Estimated by a model fitted to DFT

Task: estimate the ML-r2SCAN+rVV10 result for HfN(100) covered by CuTe(001).
Answer: interface separation energy 1.5 J m⁻²

Q: What does ML-r2SCAN+rVV10 give for TlBiTe₂(0001) covered by RbPrSe₂(101̄1)?
A: The interface separation energy is 0.4 J m⁻².

Q: What does ML-r2SCAN+rVV10 give for SiC₂N₄(111) covered by PtS₂(0001)?
A: The interface separation energy is 0.4 J m⁻².

Task: estimate the ML-r2SCAN+rVV10 result for P-6m2 GaSe(0001) on R-3m RbTmO2(10-11).
Answer: interface separation energy 0.3 J m⁻²

Q: What does ML-r2SCAN+rVV10 give for V₂AlC(0001) covered by V₃B₂(100)?
A: The interface separation energy is 5.2 J m⁻².

Q: What does ML-r2SCAN+rVV10 give for R-3m Y2C(0001) on P63mc BeO(11-20) (remark: this method failed a lab check: work of separation)?
A: The interface separation energy is 1.1 J m⁻².

Q: What does ML-r2SCAN+rVV10 give for P6/mmm YSi2(10-11) on P63/mmc YSF(0001) (remark: this method failed a lab check: work of separation)?
A: The interface separation energy is 0.7 J m⁻².

Task: estimate the ML-r2SCAN+rVV10 result for TbHg(110) covered by TaN(101̄1) [P6̄2m].
Answer: interface separation energy 2.8 J m⁻²

Task: estimate the ML-r2SCAN+rVV10 result for Nb₆C₅(021) covered by cubic TaN(100).
Answer: interface separation energy 2.7 J m⁻²

Task: estimate the ML-r2SCAN+rVV10 result for RbSmSe₂(101̄4) covered by NbAs(103) (remark: this method failed a lab check: work of separation).
Answer: interface separation energy 0.6 J m⁻²

Task: estimate the ML-r2SCAN+rVV10 result for Nb(110) covered by SrRuO₃(010).
Answer: interface separation energy 5.4 J m⁻²

Task: estimate the ML-r2SCAN+rVV10 result for MoSe₂(0001) covered by PtCoO₂(0001) (remark: this method failed a lab check: work of separation).
Answer: interface separation energy 2.4 J m⁻²

Task: estimate the ML-r2SCAN+rVV10 result for YCuS₂(100) covered by Hf(101̄1) (remark: this method failed a lab check: work of separation).
Answer: interface separation energy 1.8 J m⁻²

Task: estimate the ML-r2SCAN+rVV10 result for Fm-3m Cu(111) on P-4m2 HgCdTe2(112) [zincblende (110)] (remark: this method failed a lab check: work of separation).
Answer: interface separation energy 1.2 J m⁻²

Task: estimate the ML-r2SCAN+rVV10 result for InP(111)A covered by ZnTe(111)A.
Answer: interface separation energy 1.1 J m⁻²

Task: estimate the ML-r2SCAN+rVV10 result for Ca₂Ge(100) covered by Cs(110) (remark: this method failed a lab check: work of separation).
Answer: interface separation energy 0.3 J m⁻²

Task: estimate the ML-r2SCAN+rVV10 result for the Bi(0001)/scheelite-type SrMoO₄(112) interface (remark: this method failed a lab check: a work of adhesion's change between two substrates).
Answer: work of interfacial separation per unit area 0.3 J m⁻²

Q: What does ML-r2SCAN+rVV10 give for Cmcm ZrSi2(001) on Pnma HfSi(001)?
A: The interface separation energy is 2.4 J m⁻².

Task: estimate the ML-r2SCAN+rVV10 result for ScF₃(110) covered by tetragonal BaTiO₃(210).
Answer: interface separation energy 1.6 J m⁻²

Q: What does ML-r2SCAN+rVV10 give for ThN(111) covered by HfIr₃(111)?
A: The interface separation energy is 4.4 J m⁻².

Q: What does ML-r2SCAN+rVV10 give for Ba₂OTe(001) covered by TiSi(110) (remark: this method failed a lab check: work of separation)?
A: The interface separation energy is 0.8 J m⁻².

Q: What does ML-r2SCAN+rVV10 give for Zr(0001) covered by HfTe₂(0001)?
A: The interface separation energy is 1.7 J m⁻².

Task: estimate the ML-r2SCAN+rVV10 result for AgAlS₂(110) covered by bcc W(100) (remark: this method failed a lab check: work of separation).
Answer: interface separation energy 2.7 J m⁻²

Task: estimate the ML-r2SCAN+rVV10 result for MoP(0001) covered by Ta₂Si(112).
Answer: interface separation energy 5.2 J m⁻²

Task: estimate the ML-r2SCAN+rVV10 result for TaB(010) covered by CaTi₂O₄(001).
Answer: interface separation energy 3.2 J m⁻²

Task: estimate the ML-r2SCAN+rVV10 result for cubic GeTe(100) covered by TiS₂(0001).
Answer: interface separation energy 0.4 J m⁻²

Task: estimate the ML-r2SCAN+rVV10 result for Al₂TiO₅(010) covered by Rb₂Te(110).
Answer: interface separation energy 0.5 J m⁻²

Q: What does ML-r2SCAN+rVV10 give for the Ca(001)/Al₂O₃(112̄0) (corundum type) interface (remark: this method failed a lab check: a work of adhesion's change between two substrates)?
A: The work of interfacial separation per unit area is 1.5 J m⁻².

Q: What does ML-r2SCAN+rVV10 give for Cu₃Au(100) covered by ThIr₅(0001)?
A: The interface separation energy is 4.5 J m⁻².

Q: What does ML-r2SCAN+rVV10 give for P-6m2 MoP(0001) on Amm2 BaTiO3(100) (remark: this method failed a lab check: work of separation)?
A: The interface separation energy is 3.2 J m⁻².

Q: What does ML-r2SCAN+rVV10 give for Cmcm Hf3AlN(001) on P21/c Ba3P14(010) (remark: this method failed a lab check: work of separation)?
A: The interface separation energy is 2.3 J m⁻².

Q: What does ML-r2SCAN+rVV10 give for Co₂MnGe(110) covered by LaRh(010)?
A: The interface separation energy is 2.5 J m⁻².